Formula; Symmetry; Functional; Remark; Result
MnTaN2; I-4, no. 82; ML-r2SCAN meta-GGA; -; plasma frequency 1.39 eV
IrSF; P3m1; ML-r2SCAN and HSE06; -; electronic permittivity 7.32
Ca4PuS5; I4/mmm, no. 139; ML-HSE06 hybrid DFT; -; estimated band gap 0.11 eV
Hf2Nb3Al9W4(1-10) slab; P-1, no. 2; ML-r2SCAN meta-GGA; -; surface energy 2.18 J/m²
Al0.0625Ga0.9375As0.5Sb0.5/ZnSe0.5Te0.5 on In0.625Al0.375As(001); -; ML-HSE06 with spin–orbit coupling; this method failed a lab check; hole barrier from the first layer into the second 0.77 eV
AlGeTe; P-3m1, no. 164; ML-HSE06+D3; -; estimated band gap 1.04 eV
CuPd(110)/lithium niobate-type LiTaO3(11−20) interface; -; ML-r2SCAN+rVV10; this method failed a lab check; work of separation 1.23 J/m²
Ba4NdIr3O12; C2/m; ML-r2SCAN meta-GGA; -; mean lattice thermal conductivity with one isotope of each element at 300 K by the Boltzmann equation in r2SCAN 1.54 W/(m K)
melt-quenched amorphous SiO2-TiO2 (molar ratio 64:36); -; ML-r2SCAN meta-GGA; a learned potential made the glass; estimated gap with tail states 3.40 eV
Cd4Zn3Si3O12Se; P-43n, no. 218; ML-HSE06 hybrid DFT; -; electronic permittivity 3.17
Pmmn CuTe(001) on I41/amd LuPO4(100); -; ML-r2SCAN+rVV10 with HSE06 band edges; this method failed a lab check; electron barrier 4.17 eV
SrNiFeTaO6; Pc, no. 7; ML-r2SCAN+U; -; shear modulus 79 GPa